Machine-learning estimates, not calculations

When cubic Nb3Al2C(110) grown on cubic Pd3Sn(110) is calculated with ML-r2SCAN+rVV10, the ideal work of separation (W_sep) is 4.33 J/m^2.